Crystal; Symmetry; Theory; Birefringence (λ = 589 nm)
triclinic CaAg2ZnF8; P-1, triclinic; ML-r²SCAN shifted to the HSE06 gap; 0.41